1. indium antimonate (InSbO₄) (I4₁md, No. 109): ML-r²SCAN+U (remark: without LO-TO splitting) ω_max(Γ) 780 cm-1
2. Ba12Mg2Ag10MoPt9 (P4/mmm): ML-DFT-r2SCAN intraband plasma frequency 2.54 eV
3. La₂PbS₄ (Fd3̄m, No. 227): ML-r²SCAN+rVV10 isotopically pure average lattice thermal conductivity at room temperature (r2SCAN, BTE) 1.88 W m-1 K-1
4. Mg₂SrSe₃ (P2₁/c, No. 14): ML-r²SCAN+rVV10 effective mass of electrons 0.37 m_0
5. amorphous Ga₈As₂₂Se₇₀: ML-r²SCAN+D3 (remark: a learned potential made the glass) estimated bandgap without tail states 1.50 eV
6. Ta₅SiSn₂(210) slab (I4/mcm, No. 140): ML-DFT-r2SCAN surface energy σ 2.05 J/m^2
7. V₁₇SbN₃₀ (Amm2, No. 38): ML-DFT-r2SCAN bulk modulus 167 GPa
8. SbS₂₄I₃ (R3m, No. 160), neutral point defect V(Sb), Sb-rich growth conditions: ML-r²SCAN+rVV10 energy of formation 1.90 eV
9. Nb4V (Pbcm): ML-DFT-r2SCAN estimated energy gap 0.00 eV
10. Pt₄HfGe₂ (P4₂/mnm, No. 136): ML-DFT-r2SCAN bulk modulus 204 GPa
11. PrGaO3 (Pnma): ML-DFT-HSE06 (remark: 4f levels left out) estimated energy gap 5.56 eV
12. InGeTe₃ homobilayer: ML-r²SCAN+rVV10 (remark: this method failed a lab check) work of separation W_sep 0.264 J/m^2
13. CaₓPb₁₋ₓSnO₃ (x = 0.5)/PbTiO₃ heterojunction grown on K₀.₅Ag₀.₅TaO₃(001): an ML model of a dielectric-dependent hybrid + spin-orbit coupling (remark: this method failed a lab check) electron barrier from the first layer into the second layer -0.71 eV
14. Al₆Mn₇B₂₈ (P6/m, No. 175): ML-DFT-r2SCAN estimated energy gap 0.00 eV
15. PbSnO3/PbHf0.5Sn0.5O3 on KNbO3(001): an ML model of a dielectric-dependent hybrid + spin-orbit coupling (remark: this method failed a lab check) electron barrier from the first layer into the second layer 0.19 eV
16. AlVB(001) slab (Cmcm, No. 63): ML-DFT-r2SCAN surface energy σ 2.12 J/m^2